Surrogate-model predictions

crystal	method	remark	work of separation [J/m²]
Ir(001) deposited on TiSi₂(111) (C54 type)	ML-estimated r²SCAN+rVV10	this method has passed no lab check, and failed one on pairs that react	5.14
orthorhombic perovskite GdGaO₃(100) grown on orthorhombic Ca₂Sn(001)	ML-estimated r²SCAN+rVV10	-	1.38
cubic LaRu₂(100) grown on face-centered cubic Al(111)	ML-estimated r²SCAN+rVV10	-	3.62
CoAl(110) on B-ended VB2(0001) (aluminium diboride structure)	ML-estimated r²SCAN+rVV10	this method has passed no lab check, and failed one on pairs that react	4.07
orthorhombic Pd₃S(001) grown on Mn5Si3-type Ti₅Si₃(10-10)	ML-estimated r²SCAN+rVV10	-	4.56
cubic ZrB₁₂(111) grown on cubic HfW₂(111)	ML-estimated r²SCAN+rVV10	-	8.16
cubic SrS(100) grown on zinc-blende AgI(100)	ML-estimated r²SCAN+rVV10	-	0.52
P-1 HfZrO4(110) [baddeleyite (110)] on Fm-3m MnS(100)	ML-estimated r²SCAN+rVV10	-	1.28
CrSi2-type NbGe₂(10-10) grown on cubic LaSb(100)	ML-estimated r²SCAN+rVV10	-	1.49
tetragonal Na₂HgO₂(001) grown on tetragonal SnO₂(101)	ML-estimated r²SCAN+rVV10	-	0.52
orthorhombic Fe₃Al₂Si₄(001) grown on tetragonal VNi₃(001)	ML-estimated r²SCAN+rVV10	-	4.57
orthorhombic RuB₂(100) grown on tetragonal NbRu(110)	ML-estimated r²SCAN+rVV10	-	4.68
P4/nmm BaHI(001) on I4/mmm CaO2(001)	ML-estimated r²SCAN+rVV10	-	0.22
β-Co(100) grown on orthorhombic Mo₂C(111)	ML-estimated r²SCAN+rVV10	-	4.19
trigonal PtSe₂(0001) grown on hexagonal YGa₂(0001)	ML-estimated r²SCAN+rVV10	-	2.12
tetragonal WB(001) grown on cubic SrTiO₃(100)	ML-estimated r²SCAN+rVV10	this method failed a lab check: work of separation	1.46